A fitted model's guesses for possibly hypothetical materials (not first-principles results).

We ran ML-r²SCAN on the (011) surface of V2Sb24O41 (space group P222) and found that its IP is 5.57 eV.